Estimated by a model fitted to DFT

We ran ML-r²SCAN on the Si–vacancy pair moving on the O sublattice in β-gallium(III) oxide (2- charge state) and found that its migration barrier is 3.79 eV.
We ran ML-r²SCAN on interstitial Fe diffusion in monoclinic zirconium dioxide (1+ charge state) and found that its migration barrier is 2.72 eV.
We ran ML-estimated r²SCAN on interstitial Mo diffusion in anatase titania (3+ charge state) and found that its migration barrier is 1.48 eV.
We ran ML-estimated HSE on the Br–vacancy pair moving on the O sublattice in zinc(II) oxide (3+ charge state) and found that its migration barrier is 1.65 eV.
When interstitial Ge diffusion in tetragonal stannous oxide (4+ charge state) is calculated with ML-HSE, the migration barrier is 1.15 eV.
We ran ML-estimated r²SCAN on interstitial Ti diffusion in diamond-cubic carbon (1+ charge state) and found that its migration barrier is 2.14 eV.
When Zn migration by the vacancy mechanism in Si (Fd-3m) (diamond-cubic, on Si's site, paired with a vacancy of Si, charge 0) is calculated with estimated HSE, the migration barrier is 1.44 eV.
When C migration by the interstitial mechanism in CdTe (F-43m) (zinc-blende, charge +4) is calculated with ML-estimated r²SCAN, the migration barrier is 1.25 eV.
We ran ML-r²SCAN on interstitial Cr diffusion in rutile germania (3+ charge state) and found that its migration barrier is 1.73 eV.
When the Cd–vacancy pair moving on the Ga sublattice in gallium antimonide (2- charge state) is calculated with estimated r²SCAN, the migration barrier is 1.83 eV.
When interstitial I diffusion in corundum aluminum oxide (1- charge state) is calculated with ML-r²SCAN, the migration barrier is 1.58 eV.
When interstitial Ta diffusion in bulk 2H-molybdenum disulphide (3+ charge state) is calculated with ML-predicted HSE, the migration barrier is 1.5 eV.
When Na migration by the vacancy mechanism in SiC (F-43m) (3C, on Si's site, paired with a vacancy of Si, charge +1) is calculated with surrogate r²SCAN, the migration barrier is 5.45 eV.
When interstitial Sb diffusion in aluminum arsenide (neutral charge state) is calculated with ML-HSE, the migration barrier is 0.83 eV.
We ran surrogate r²SCAN on interstitial W diffusion in orthorhombic yttrium trifluoride (1+ charge state) and found that its migration barrier is 1.58 eV.
When interstitial Ta diffusion in β-silicon nitride (neutral charge state) is calculated with estimated HSE, the migration barrier is 1.08 eV.
We ran ML-estimated HSE on Ru migration by the interstitial mechanism in In2O3 (Ia-3) (bixbyite, charge 0) and found that its migration barrier is 1.65 eV.
When interstitial Mo diffusion in zinc telluride (3+ charge state) is calculated with ML-r²SCAN, the migration barrier is 1.47 eV.
When the Sn–vacancy pair moving on the Nb sublattice in niobium metal is calculated with estimated r²SCAN, the migration barrier is 1.07 eV.
We ran ML-predicted r²SCAN on interstitial He diffusion in rhodium metal and found that its migration barrier is 0.45 eV.
We ran ML-predicted HSE on interstitial Ta diffusion in ordered crystalline IGZO (2+ charge state) and found that its migration barrier is 1.17 eV.
We ran ML-predicted r²SCAN on interstitial P diffusion in orthorhombic disilicon dinitride oxide (5+ charge state) and found that its migration barrier is 2.29 eV.
When the Mn–vacancy pair moving on the Ge sublattice in germanium (1- charge state) is calculated with ML-r²SCAN, the migration barrier is 0.99 eV.
We ran ML-estimated r²SCAN on the Al–vacancy pair moving on the In sublattice in indium(III) phosphide (3- charge state) and found that its migration barrier is 2.24 eV.
When interstitial Bi diffusion in zircon-type hafnium orthosilicate (5+ charge state) is calculated with ML-r²SCAN, the migration barrier is 1.88 eV.
We ran ML-HSE on interstitial S diffusion in rutile stannic oxide (neutral charge state) and found that its migration barrier is 0.79 eV.
We ran ML-r²SCAN on the Te–vacancy pair moving on the O sublattice in monoclinic hafnia (neutral charge state) and found that its migration barrier is 3.32 eV.
We ran ML-predicted r²SCAN on I migration by the vacancy mechanism in AlN (P63mc) (wurtzite, on N's site, paired with a vacancy of N, charge -1) and found that its migration barrier is 4.93 eV.
We ran surrogate r²SCAN on the C–vacancy pair moving on the Sc sublattice in bixbyite scandia (2- charge state) and found that its migration barrier is 2.8 eV.
When interstitial Hf diffusion in zinc(II) selenide (neutral charge state) is calculated with ML-r²SCAN, the migration barrier is 1.21 eV.
When N migration by the interstitial mechanism in Y3Al5O12 (Ia-3d) (garnet, charge +1) is calculated with estimated HSE, the migration barrier is 1.48 eV.
When the Hf–vacancy pair moving on the Ca sublattice in fluorite-type calcium fluoride (2- charge state) is calculated with ML-estimated r²SCAN, the migration barrier is 2.5 eV.